These calculated values have been blurred a little, so none is exact

theta-Al$_2$O$_3$ (C2/m), vacancy–Ga defect pair ($\mathrm{v_{Al}}$–$\mathrm{Ga_{Al}}$)
functional: approximate HSE
pair binding energy for $\mathrm{Ga_{Al}}$[0] + $\mathrm{v_{Al}}$[2-] ⇌ ($\mathrm{Ga_{Al}}$–$\mathrm{v_{Al}}$)[2-] (energy cost of separating the pair): -0.1 eV

ordered Hf$_{0.5}$Zr$_{0.5}$O$_2$ (Pc), H–Al defect pair ($\mathrm{H_{i}}$–$\mathrm{Al_{Hf}}$), atomically ordered alloy
functional: approximate HSE
E$_{CBM}$ - E(0/+): 5.25 eV